Approximate values: calculated results with some random noise added.

Approximate HSE06 + SOC predicts the valence band lineup (Cd$_{0.625}$Mg$_{0.375}$Se$_{0.875}$Te$_{0.125}$ measured from Hg$_{0.4375}$Cd$_{0.1875}$Mg$_{0.375}$Se) for Cd0.625Mg0.375Se0.875Te0.125/Hg0.4375Cd0.1875Mg0.375Se on GaSb(001) to be -0.05 eV.
For the SrHf$_{x}$Ge$_{1-x}$O$_{3}$ (x = 0.5)/SrSnO$_{3}$ heterojunction grown on SrHf$_{0.5}$Ge$_{0.5}$O$_{3}$(001), the approximate dielectric-dependent hybrid + SOC valence band lineup (SrHf$_{0.5}$Ge$_{0.5}$O$_{3}$ measured from SrSnO$_{3}$) is about 0.5 eV.
Turning to the AlP/In$_{x}$Ga$_{1-x}$P (x = 0.4375) heterojunction grown on GaAs(001), the approximate HSE06 + SOC valence band lineup (AlP measured from In$_{0.4375}$Ga$_{0.5625}$P) amounts to -0.33 eV.
In approximate dielectric-dependent hybrid + SOC, the valence band lineup (Sr$_{0.5}$Pb$_{0.5}$Sn$_{0.5}$Ti$_{0.5}$O$_{3}$ measured from KTaO$_{3}$) associated with the Sr$_{0.5}$Pb$_{0.5}$Sn$_{0.5}$Ti$_{0.5}$O$_{3}$/KTaO$_{3}$ heterojunction grown on KTaO$_{3}$(001) is about 1.04 eV.
